Machine-learning estimates, not calculations

Q: What does estimated r²SCAN+rVV10 give for a Sc (0001) coating on O-ended PtCoO2 (01−11) (remark: this method has passed no lab check, and failed one on pairs that react)?
A: The W_sep is 5.1 J m-2.

Q: What does estimated r²SCAN+rVV10 give for Pnma BaI2(100) on Fm-3m KBr(100)?
A: The W_sep is 0.2 J m-2.

Q: What does estimated r²SCAN+rVV10 give for a Fm-3m Cu (111)/P-3m1 MgCl2 (0001) junction (remark: this method failed a lab check: work of separation)?
A: The W_sep is 0.2 J m-2.

Task: estimate the estimated r²SCAN+rVV10 result for Fd-3m LaRh2(110) on P6/mmm YbSi2(10-11).
Answer: W_sep 3.1 J m-2

Task: estimate the estimated r²SCAN+rVV10 result for Cmcm BaZnOS(010) on Cmcm SnSe(010).
Answer: W_sep 0.4 J m-2

Task: estimate the estimated r²SCAN+rVV10 result for a P-3m1 PtTe2 (0001)/P4/mmm FePt (001) junction.
Answer: W_sep 2.2 J m-2

Q: What does estimated r²SCAN+rVV10 give for I4/mmm SnF4(001) on Fm-3m Na2Se(111)?
A: The W_sep is 0.5 J m-2.

Task: estimate the estimated r²SCAN+rVV10 result for a P4/mmm TaRu (101)/Im-3m Mo (100) junction.
Answer: W_sep 4.8 J m-2

Q: What does estimated r²SCAN+rVV10 give for a Fm-3m NbC (100)/I-42d ZnSnP2 (110) junction (remark: this method failed a lab check: work of separation)?
A: The W_sep is 1 J m-2.

Q: What does estimated r²SCAN+rVV10 give for I41/amd Sn(100) on Pnma Ni2Ge(101)?
A: The W_sep is 2.1 J m-2.

Q: What does estimated r²SCAN+rVV10 give for a Fm-3m AgBr (100)/F-43m SiC (100) junction?
A: The W_sep is 2.1 J m-2.

Q: What does estimated r²SCAN+rVV10 give for a C2/m BiS2 (10-1)/Pnma LaAsTe (101) junction?
A: The W_sep is 1.4 J m-2.

Task: estimate the estimated r²SCAN+rVV10 result for an I4_1md NbAs (103)/R-3m KErS2 (0001) junction (remark: this method failed a lab check: work of separation).
Answer: W_sep 0.3 J m-2

Q: What does estimated r²SCAN+rVV10 give for a Fm-3m Al (111)/P4/nmm PbBrF (001) junction (remark: this method failed a lab check: work of separation)?
A: The W_sep is 0.3 J m-2.

Q: What does estimated r²SCAN+rVV10 give for a Fm-3m Ag (111)/P6_3/mmc Ru (10-10) junction?
A: The W_sep is 3 J m-2.

Q: What does estimated r²SCAN+rVV10 give for a P4/mmm BaNb7O9 (001)/Im-3m Cr (110) junction?
A: The W_sep is 1.9 J m-2.

Task: estimate the estimated r²SCAN+rVV10 result for an I-42d AgAlSe2 (110)/P-3m1 MgBe2N2 (10-11) junction.
Answer: W_sep 0.5 J m-2

Task: estimate the estimated r²SCAN+rVV10 result for a P-31m Ta2N (10-10)/Fm-3m LaMg3 (110) junction.
Answer: W_sep 2.9 J m-2

Q: What does estimated r²SCAN+rVV10 give for a Cmcm BaPd (010)/P4/nmm LiOH (001) junction (remark: this method failed a lab check: work of separation)?
A: The W_sep is 0.6 J m-2.

Task: estimate the estimated r²SCAN+rVV10 result for a Fm-3m NaF (100)/R-3m BaGeF6 (10-10) junction.
Answer: W_sep 0.3 J m-2

Task: estimate the estimated r²SCAN+rVV10 result for a Pm-3m CoAl (100)/Fm-3m ScAs (100) junction.
Answer: W_sep 4.5 J m-2

Q: What does estimated r²SCAN+rVV10 give for a P6_3/mmc Tm (0001)/P4/mmm TiAl (110) junction?
A: The W_sep is 2.7 J m-2.

Q: What does estimated r²SCAN+rVV10 give for a Fd-3m LaRu2 (111)/Fm-3m LaSb (100) junction?
A: The W_sep is 1.5 J m-2.

Q: What does estimated r²SCAN+rVV10 give for P6/mmm VB2(10-11) on R-3m TlErS2(0001) (remark: this method failed a lab check: work of separation)?
A: The W_sep is 0.5 J m-2.

Q: What does estimated r²SCAN+rVV10 give for a F-43m GaP (111)B/Fd-3m Ge (111) junction?
A: The W_sep is 1.8 J m-2.

Task: estimate the estimated r²SCAN+rVV10 result for Pbca ZnSb(010) on P-3m1 SrZn2P2(10-11).
Answer: W_sep 0.5 J m-2

Q: What does estimated r²SCAN+rVV10 give for a F-43m BN (111)A/P4/nmm SrHBr (001) junction?
A: The W_sep is 0.6 J m-2.

Q: What does estimated r²SCAN+rVV10 give for Cmmm BiTi8O7(010) on P63/mmc Ta2GaC(0001)?
A: The W_sep is 3.5 J m-2.

Task: estimate the estimated r²SCAN+rVV10 result for an I4/mcm Ba3SiO5 (110)/Cmc2_1 Zn2PN3 (100) junction.
Answer: W_sep 1.6 J m-2

Q: What does estimated r²SCAN+rVV10 give for a P-62m Pd2Si (0001)/Fd-3m YPt2 (111) junction?
A: The W_sep is 3.4 J m-2.

Task: estimate the estimated r²SCAN+rVV10 result for a Pm-3m TiTc (111)/P4_12_12 TeO2 (110) junction (remark: this method failed a lab check: work of separation).
Answer: W_sep 4.7 J m-2

Q: What does estimated r²SCAN+rVV10 give for I4/mcm Hf2Si(211) on P63/mmc Ru(10-10)?
A: The W_sep is 5.4 J m-2.